Rough figures, taken from calculations and perturbed at random

formula	system	theory	remark	result
monoclinic HfO2	Ba_Hf-Si_Hf complex	approximate HSE06	the host may rearrange around Ba_Hf–Si_Hf(0); the host may rearrange around Ba_Hf(0)	binding energy of the neutral pair 2.24 eV
4H-SiC	oxygen interstitial beside an aluminum atom occupying a silicon site	approximate HSE06	-	energy of the 0/-1 transition below the conduction band bottom 1.91 eV
Hf0.5Zr0.5O2 in hafnia's polar orthorhombic form, with Hf and Zr in alternate (001) planes	Si occupying one Hf site as a nearest neighbour of a single Al atom replacing Hf	approximate HSE06	-	thermodynamic charge transition level (0/-1) from the valence band 1.35 eV